Surrogate-model predictions

ML-estimated r²SCAN+rVV10 predicts that a Fm-3m VH2 (110)/P-3m1 Ti2O (0001) junction has a work of separation of 3.9 J/m².
ML-estimated r²SCAN+rVV10 predicts that P-62m TaN(10-10) on C2/m Sc2Si2O7(110) (remark: this method failed a lab check: work of separation) has a work of separation of 2.48 J/m².
ML-estimated r²SCAN+rVV10 gives P42/m PdS(001) on Pnnm PtO2(010) a work of separation of 1.21 J/m².
ML-estimated r²SCAN+rVV10 gives an I4/mmm Ba2ZrO4 (001)/I4/mcm TlInTe2 (110) junction a work of separation of 0.42 J/m².
ML-estimated r²SCAN+rVV10 predicts that Fm-3m HfB12(110) on Fm-3m LaMg3(110) has a work of separation of 4.01 J/m².
ML-estimated r²SCAN+rVV10 predicts that a P6_3/mmc CuS (0001)/R-3c AlF3 (0001) junction (remark: this method failed a lab check: work of separation) has a work of separation of 0.57 J/m².
ML-estimated r²SCAN+rVV10 predicts that a Fd-3m C (111)/F-43m CuI (111)B junction has a work of separation of 0.89 J/m².
ML-estimated r²SCAN+rVV10 gives Fm-3m Pd(100) on R-3c IrF3(10-11) (remark: this method failed a lab check: work of separation) a work of separation of 1.8 J/m².
ML-estimated r²SCAN+rVV10 gives Ga (010)/B-terminated MgB2 (0001) (aluminium diboride type) (remark: this method has passed no lab check, and failed one on pairs that react) a work of separation of 3.16 J/m².
ML-estimated r²SCAN+rVV10 gives P6/mmm ThNi2(10-11) on Fm-3m Pt(100) a work of separation of 4.66 J/m².
ML-estimated r²SCAN+rVV10 predicts that Re(0001) on Bi2O3(−101) (bismite structure) (remark: this method failed a lab check: a work of adhesion's change between two substrates) has a work of separation of 1.59 J/m².
ML-estimated r²SCAN+rVV10 predicts that a Fm-3m DyH2 (111)/Fm-3m Rh (110) junction has a work of separation of 3.36 J/m².
ML-estimated r²SCAN+rVV10 predicts that Fd-3m MgIn2S4(100) on P42/nmc ZrO2(001) has a work of separation of 0.67 J/m².
ML-estimated r²SCAN+rVV10 gives a P6_3mc ZnO (0001)A/Fd-3m Si (111) junction a work of separation of 2.75 J/m².
ML-estimated r²SCAN+rVV10 predicts that Pm-3m TaIr3(100) on P4/nmm PbClF(001) (remark: this method failed a lab check: work of separation) has a work of separation of 0.81 J/m².
ML-estimated r²SCAN+rVV10 predicts that Pmn21 Ag3PS4(100) on Pnma SnS(100) has a work of separation of 0.39 J/m².